Task: estimate the ML-DFT (r2SCAN) result for Sr₈Cu₃In₄N₅ (space group Immm, #71).
Answer: colour CIELAB (L*) 71.7

Q: What does ML-DFT (r2SCAN) give for CaPd₂Al₃ (space group P6/mmm, #191)?
A: The colour CIELAB (L*) is 82.7.

Task: estimate the ML-DFT (r2SCAN) result for In₂Rh₄AlSn (space group P4/mmm, #123).
Answer: colour CIELAB (L*) 74.4

Q: What does ML-DFT (r2SCAN) give for Hf3NiCoAuCu3 (space group P-6)?
A: The colour CIELAB (L*) is 78.1.

Task: estimate the ML-DFT (r2SCAN) result for Sr₂CuSe₂F₂ (space group P-4m2, #115).
Answer: colour CIELAB (L*) 37.6

Task: estimate the ML-DFT (r2SCAN) result for NiIrSi₂ (space group Pmc2₁, #26).
Answer: colour CIELAB (L*) 73.5

Task: estimate the ML-DFT (r2SCAN) result for SmRuSi (space group P4/nmm, #129).
Answer: colour CIELAB (L*) 72.4

Q: What does ML-DFT (r2SCAN) give for LiPd₆Zn₂ (space group C2/m, #12)?
A: The colour CIELAB (L*) is 81.8.

Q: What does ML-DFT (r2SCAN) give for YSc₅Cu₆ (space group Cmmm, #65)?
A: The colour CIELAB (L*) is 67.8.

Q: What does ML-DFT (r2SCAN) give for ScMgZn₁₇ (space group R3m, #160)?
A: The colour CIELAB (L*) is 86.3.

Task: estimate the ML-DFT (r2SCAN) result for LaRuPd (space group Pnma, #62).
Answer: colour CIELAB (L*) 79.4

Q: What does ML-DFT (r2SCAN) give for zinc silicon arsenide (ZnSiAs₂) (space group P-4m2, #115)?
A: The colour CIELAB (L*) is 64.5.